Provenance: each value below was estimated by a machine-learned model emulating the named method, and none was calculated or measured. Some random noise has been added.

Turning to a single vanadium interstitial at the buried interface of Al-covered Ge(111) (remark: an idealized interface), the surrogate r2SCAN segregation energy (energy change on moving the dopant from inside the semiconductor to its most stable interface site) amounts to about -2.1 eV.
When the N interstitial at the junction of TiSi and SiGe(001) (remark: an idealized interface) is treated with surrogate r2SCAN, the segregation energy (dopant energy at the best interface site minus that inside the semiconductor) is -2.00 eV.
Method: surrogate r2SCAN; property: segregation energy (negative when the best interface site is more stable than a site inside the semiconductor); structure: an interstitial Zn atom at an interface site in the Zn/Si(001) stack (remark: an idealized interface); value: -1.88 eV.
Next is the P_Si substitutional defect at the interface of Si(001) with an overlayer of ZrNi2Si2 (remark: an idealized interface), where surrogate r2SCAN puts the segregation energy (best interface site versus semiconductor bulk, negative values favour pile-up) at -0.9 eV.
For the bulk-to-interface transfer energy (dopant energy at the best interface site minus that in the semiconductor) for an interface between HfRh3 and Si(111) containing substitutional P (remark: an idealized interface), the surrogate r2SCAN value is -0.3 eV.
Using surrogate r2SCAN, we find that the interface segregation energy (lowest-energy interface site minus semiconductor bulk site) for C on a host lattice site sitting between the La film and the Si(110) surface (remark: an idealized interface) is -1.5 eV.
The table lists the surrogate r2SCAN interfacial segregation energy (energy at the preferred interface site, taking the semiconductor interior as zero) for the Fe (bcc)/Ge(110) heterointerface hosting one C atom in place of a host Ge atom (remark: an idealized interface) as -2.31 eV.
